## MgTe₂PbO₈ (space group Pa3̄)
ML-r²SCAN results
formation energy per atom: -1.37 eV atom⁻¹

## GeAuAl₅ (space group P4/mmm)
ML-r²SCAN results
formation energy per atom: -0.04 eV atom⁻¹

## Ag14InAl (space group Amm2)
ML-r2SCAN+rVV10 results
formation energy per atom: -0.01 eV atom⁻¹

## strontium manganese sulfide Sr₅MnS₆ (space group P2₁)
ML-HSE results
formation energy per atom: -2.09 eV atom⁻¹

## Lu2NiAg (space group P4/mmm)
ML-r²SCAN results
formation energy per atom: -0.36 eV atom⁻¹

## HfPd5P (space group P4/mmm)
ML-r²SCAN results
formation energy per atom: -0.73 eV atom⁻¹

## IrCu3 (space group Pm-3m)
ML-r²SCAN results
formation energy per atom: 0.11 eV atom⁻¹

## lanthanum titanium indium oxide La₉Ti₁₂InO₃₉ (space group C2/c)
ML-r²SCAN results
formation energy per atom: -3.52 eV atom⁻¹

## cesium lithium fluoride CsLiF₂ (space group P4/nmm)
ML-r²SCAN results
formation energy per atom: -3.02 eV atom⁻¹

## Na2Mg3Ga5Ag3Te13 (space group P1)
ML-r²SCAN results
formation energy per atom: -0.61 eV atom⁻¹

## Li3Sc2VO6 (space group C2/c)
ML-r2SCAN+U results
formation energy per atom: -3.00 eV atom⁻¹

## Ag₇Ge₃Te₇ (space group Fm3̄m)
ML-r2SCAN+rVV10 results
formation energy per atom: -0.01 eV atom⁻¹

## CrMnRhZn intermetallic (space group R3m)
ML-r²SCAN results
formation energy per atom: -0.24 eV atom⁻¹

## cadmium palladium indium oxide Cd₂PdInO₆ (space group P2₁/c)
ML-r²SCAN results
formation energy per atom: -1.08 eV atom⁻¹

## CsPa3O2N4 (space group P4/mmm)
ML-r2SCAN+rVV10 results
formation energy per atom: -2.39 eV atom⁻¹

## BaY₂Zn₄Pd₁₃ intermetallic (space group P1)
ML-r²SCAN results
formation energy per atom: -0.61 eV atom⁻¹